Predictions of a model fitted to DFT for real and hypothetical materials

When K(110) on a Si-terminated A15-structured V3Si(111) substrate is calculated with ML-r2SCAN+rVV10 (remark: this method failed a lab check), the work of separation is 1.06 J/m².
We ran ML-r2SCAN+rVV10 on Sn(100) on a shcherbinaite-structured V2O5(001) substrate (remark: this method failed a lab check) and found that its work of separation is 0.69 J/m².
When Rh(111) on a B-terminated CuAl2-structured Ta2B(001) substrate is calculated with ML-r2SCAN+rVV10 (remark: this method failed a lab check), the work of separation is 5.41 J/m².
When Cu3Au(111) on an anti-rutile-structured Ti2N(111) substrate is calculated with ML-r2SCAN+rVV10 (remark: this method failed a lab check), the work of separation is 2.71 J/m².
When Al(111) on a SiO2(0001) (quartz type) substrate is calculated with ML-r2SCAN+rVV10 (remark: this method failed a lab check), the work of separation is 0.22 J/m².
We ran ML-r2SCAN+rVV10 on W(110) on Sr-ended SrMoO3(001) (cubic perovskite structure) (remark: this method failed a lab check) and found that its work of separation is 1.46 J/m².
We ran ML-r2SCAN+rVV10 on CuAu(101) on a B-terminated aluminium diboride-structured AlB2(0001) substrate (remark: this method failed a lab check) and found that its work of separation is 2.64 J/m².
When Cu3Au(111) on SiO2(101) (α-cristobalite structure) is calculated with ML-r2SCAN+rVV10 (remark: this method failed a lab check), the work of separation is 0.32 J/m².
We ran ML-r2SCAN+rVV10 on In(101) on IrO2(110) (rutile structure) (remark: this method failed a lab check) and found that its work of separation is 2.40 J/m².
When V(110) on a zircon-structured ZrSiO4(101) substrate is calculated with ML-r2SCAN+rVV10 (remark: this method failed a lab check), the work of separation is 2.12 J/m².
We ran ML-r2SCAN+rVV10 on Pb(001) on a TiO2(100) (rutile type) substrate (remark: this method failed a lab check) and found that its work of separation is 0.41 J/m².
We ran ML-r2SCAN+rVV10 on Re(0001) on an orthorhombic perovskite-structured LaInO3(001) substrate (remark: this method failed a lab check) and found that its work of separation is 2.23 J/m².
We ran ML-r2SCAN+rVV10 on CuPd(110) on MgF2(110) (rutile structure) (remark: this method failed a lab check) and found that its work of separation is 0.60 J/m².
When CuZn(110) on a monoclinic tungsten trioxide-structured WO3(001) substrate is calculated with ML-r2SCAN+rVV10 (remark: this method failed a lab check), the work of separation is 0.74 J/m².
When Au(111) on a Si-terminated W5Si3-structured Mo5Si3(110) substrate is calculated with ML-r2SCAN+rVV10 (remark: this method failed a lab check), the work of separation is 2.35 J/m².
We ran ML-r2SCAN+rVV10 on Al(001) on WO3(−101) (monoclinic tungsten trioxide structure) (remark: this method failed a lab check) and found that its work of separation is 1.25 J/m².